{"formula": "orthorhombic Ca7In14Ga3Ni2Ir7", "sg": "Cmcm", "xc": "ML-r2SCAN", "mean linear thermal expansion at 300 K [ppm/K]": 13.2}
{"formula": "rhombohedral Si3Ge3Ir2", "sg": "R-3m", "xc": "ML-r2SCAN", "mean linear thermal expansion at 300 K [ppm/K]": 6.8}
{"formula": "Cr10Si2O19", "sg": "Pm", "xc": "ML-r²SCAN, quasi-harmonic to first order", "mean linear thermal expansion at 300 K by r2SCAN [10⁻⁶/K]": 4.6}
{"formula": "PtRh2P2", "sg": "P4/nmm", "xc": "ML-r²SCAN, quasi-harmonic to first order", "mean linear thermal expansion at 300 K by r2SCAN [10⁻⁶/K]": 9.3}
{"formula": "triclinic Rh11InGe12", "sg": "P1", "xc": "ML-r²SCAN, quasi-harmonic to first order", "mean linear thermal expansion at 300 K by r2SCAN [10⁻⁶/K]": 9.1}
{"formula": "Ti3MnP8", "sg": "P6/mmm", "xc": "ML-r²SCAN, quasi-harmonic to first order", "mean linear thermal expansion at 300 K by r2SCAN [10⁻⁶/K]": 9.3}
{"formula": "triclinic Sr3Th4V3O17", "sg": "P-1", "xc": "ML-r²SCAN, quasi-harmonic to first order", "mean linear thermal expansion at 300 K by r2SCAN [10⁻⁶/K]": 9.0}
{"formula": "Pr2WC2", "sg": "P42/mnm", "xc": "ML-r²SCAN, quasi-harmonic to first order", "mean linear thermal expansion at 300 K by r2SCAN [10⁻⁶/K]": 6.1}
{"formula": "La5LuTe5", "sg": "I4mm", "xc": "ML-r2SCAN", "mean linear thermal expansion at 300 K [ppm/K]": 11.6}
{"formula": "rhombohedral In5Fe6Cu4", "sg": "R-3m", "xc": "ML-r²SCAN, quasi-harmonic to first order", "mean linear thermal expansion at 300 K by r2SCAN [10⁻⁶/K]": 16.6}
{"formula": "monoclinic Ga7BH11C5N9", "sg": "Cc", "xc": "ML-r²SCAN, quasi-harmonic to first order", "mean linear thermal expansion at 300 K by r2SCAN [10⁻⁶/K]": 8.3}
{"formula": "monoclinic Zn2SiO4", "sg": "P2_1/c", "xc": "ML-r²SCAN, quasi-harmonic to first order", "mean linear thermal expansion at 300 K by r2SCAN [10⁻⁶/K]": 3.4}
{"formula": "cubic Rh2PdSi", "sg": "Fm-3m", "xc": "ML-r²SCAN, quasi-harmonic to first order", "mean linear thermal expansion at 300 K by r2SCAN [10⁻⁶/K]": 10.6}
{"formula": "trigonal TcC", "sg": "P-3", "xc": "ML-r2SCAN", "mean linear thermal expansion at 300 K [ppm/K]": 5.0}
{"formula": "hexagonal Li2BeMo2Ge3N8", "sg": "P6_3/mmc", "xc": "ML-r²SCAN+rVV10, quasi-harmonic to first order", "mean linear thermal expansion at 300 K by r2SCAN [10⁻⁶/K]": 6.8}
{"formula": "LiTa3O8", "sg": "P21/c", "xc": "ML-r²SCAN, quasi-harmonic to first order", "mean linear thermal expansion at 300 K by r2SCAN [10⁻⁶/K]": 8.7}
{"formula": "orthorhombic PrScO3", "xc": "ML-r²SCAN, quasi-harmonic to first order", "mean linear thermal expansion at 300 K by r2SCAN [10⁻⁶/K]": 7.4}
{"formula": "tetragonal ZnIn2Te4", "sg": "P-42m", "xc": "ML-r²SCAN+rVV10, quasi-harmonic to first order", "mean linear thermal expansion at 300 K by r2SCAN [10⁻⁶/K]": 8.4}
{"formula": "orthorhombic ErIrGe2", "sg": "Immm", "xc": "ML-r²SCAN, quasi-harmonic to first order", "mean linear thermal expansion at 300 K by r2SCAN [10⁻⁶/K]": 8.7}
{"formula": "Hf2Sn", "sg": "I4/mcm", "xc": "ML-r²SCAN, quasi-harmonic to first order", "mean linear thermal expansion at 300 K by r2SCAN [10⁻⁶/K]": 8.2}
{"formula": "Na2Ga5Ge3", "sg": "P-4m2", "xc": "ML-r2SCAN", "mean linear thermal expansion at 300 K [ppm/K]": 20.0}
{"formula": "orthorhombic Al3Si3Pt", "sg": "Pma2", "xc": "ML-r²SCAN, quasi-harmonic to first order", "mean linear thermal expansion at 300 K by r2SCAN [10⁻⁶/K]": 7.9}
{"formula": "rhombohedral Li4ZnN2", "sg": "R3m", "xc": "ML-r²SCAN+rVV10, quasi-harmonic to first order", "mean linear thermal expansion at 300 K by r2SCAN [10⁻⁶/K]": 20.6}
{"formula": "zincblende VTe", "xc": "ML-r²SCAN, quasi-harmonic to first order", "mean linear thermal expansion at 300 K by r2SCAN [10⁻⁶/K]": 4.2}
{"formula": "cubic S6Rh23Cd", "sg": "Fm-3m", "xc": "ML-r²SCAN, quasi-harmonic to first order", "mean linear thermal expansion at 300 K by r2SCAN [10⁻⁶/K]": 9.8}
{"formula": "Ta3Te4Se2", "sg": "C2/m", "xc": "ML-r²SCAN+rVV10, quasi-harmonic to first order", "mean linear thermal expansion at 300 K by r2SCAN [10⁻⁶/K]": 16.1}
{"formula": "trigonal In2Co3CuTe2As2", "sg": "P-3", "xc": "ML-r2SCAN", "mean linear thermal expansion at 300 K [ppm/K]": 15.5}
{"formula": "Ti2GaNi2AsC2", "sg": "P-3m1", "xc": "ML-r²SCAN, quasi-harmonic to first order", "mean linear thermal expansion at 300 K by r2SCAN [10⁻⁶/K]": 10.1}
{"formula": "hexagonal V4SiC2S", "sg": "P-6m2", "xc": "ML-r²SCAN+rVV10, quasi-harmonic to first order", "mean linear thermal expansion at 300 K by r2SCAN [10⁻⁶/K]": 7.8}
{"formula": "orthorhombic Nb3GaSi", "sg": "Pmc2_1", "xc": "ML-r2SCAN", "mean linear thermal expansion at 300 K [ppm/K]": 6.8}
{"formula": "monoclinic Na4CuAgP2", "sg": "C2/m", "xc": "ML-r²SCAN, quasi-harmonic to first order", "mean linear thermal expansion at 300 K by r2SCAN [10⁻⁶/K]": 24.9}
{"formula": "cubic IrSi", "sg": "Pm-3m", "xc": "ML-r2SCAN", "mean linear thermal expansion at 300 K [ppm/K]": 12.6}